At the ML-r²SCAN+rVV10 level, Ga4Ag3Ge3AsO16 (100) (P-1) shows a VBM depth below vacuum of 6.2 eV.

According to ML-r2SCAN, GaSi4C4N (110) (C2/c) has a VBM depth below vacuum of 5.3 eV.

At the ML-r2SCAN level, the (103) surface of OsIrSiP7 (Pc) shows a VBM depth below vacuum of 5.3 eV.

According to ML-r2SCAN, the (130) surface of BaSbO2Br (Cmcm) has a VBM depth below vacuum of 5.0 eV.

According to ML-r2SCAN, Zn3S2O7 (100) (C2221) has a VBM depth below vacuum of 6.8 eV.

At the ML-r²SCAN+rVV10 level, the (010) surface of MgBeS2 (Pca21) shows a VBM depth below vacuum of 6.7 eV.

According to ML-r2SCAN, Mg2CdTe3 (011) (Cmc21) has a VBM depth below vacuum of 6.0 eV.

At the ML-r2SCAN level, the (11-20) surface of Ba2RaSb2O8 (R-3m) shows a VBM depth below vacuum of 6.4 eV.